# Machine-learning estimates for real and hypothetical materials

Task: estimate the ML-r²SCAN+rVV10 result for MgTaN2 in Cmcm.
Answer: rigidity modulus 167 GPa

Q: What does ML-r²SCAN+rVV10 give for a hexagonal K3P(0001)/tetragonal TeO2(100) stack (remark: this method failed a lab check)?
A: The work of separation W_sep is 1.45 J/m2.

Task: estimate the ML-r²SCAN+rVV10 result for Ca2TiO4 in C222.
Answer: E_f -3.39 eV/atom

Q: What does ML-DFT (r2SCAN) give for YLu5Co4Si4 in R3m?
A: The resistivity ρ at 300 K is 81 micro-ohm cm.

Task: estimate the ML-HSE06 + spin-orbit coupling result for the interface of InxGa1−xAs (x = 0.5) with Si0.21875Ge0.6875Sn0.09375 (substrate: GaAs(110)) (remark: this method failed a lab check).
Answer: valence band lineup (first layer measured from the second layer) -0.35 eV

Q: What does ML-r²SCAN+rVV10 with HSE06 band edges give for monolayer BiOI on VTe2 (remark: this method failed a lab check)?
A: The φBn is 0.05 eV.

Q: What does ML-DFT (r2SCAN) give for a Sc5Si3/diamond(110) Schottky contact?
A: The interface energy E_int is 3.46 J/m2.

Q: What does ML-r²SCAN+rVV10 with HSE06 band edges give for a MgCu2-type ZrW2(100)/hexagonal MoSe2(0001) stack (remark: this method failed a lab check)?
A: The φBn is 0.58 eV.

Q: What does ML-DFT (r2SCAN) give for trigonal Ga2MgBa6 in #156?
A: The compression modulus is 13.7 GPa.

Task: estimate the ML-r²SCAN+rVV10 result for amorphous As7Ge32Sb22Se39 (remark: a learned potential made the glass).
Answer: Young's modulus E 29.5 GPa

Task: estimate the ML-DFT (r2SCAN) result for triclinic BaBiO5As in #2 (temperature: 300).
Answer: r2SCAN-BTE orientationally averaged lattice thermal conductivity at room temperature in the isotopically pure limit 2.07 W m-1 K-1

Task: estimate the ML-DFT (r2SCAN) result for amorphous Bi0.83Zn0.17O1.415 (remark: a learned potential made the glass).
Answer: ε(0) 24.1

Q: What does ML-DFT (r2SCAN) give for a monoclinic ZrHf2YC4(100) slab in #11?
A: The electron work function is 3.95 eV.

Task: estimate the ML-r²SCAN with HSE06 band edges result for a Eu/GaN(000-1) Schottky contact (remark: this method failed a lab check).
Answer: φBn 1.02 eV

Task: estimate the ML-DFT (r2SCAN) result for TiCu on CdSe(000-1).
Answer: interface energy E_int -0.50 J/m2

Task: estimate the ML-r²SCAN+rVV10 result for amorphous Zn0.54Ta0.2Al0.15Ga0.11O1.43 (remark: a learned potential made the glass).
Answer: formation energy -2.30 eV/atom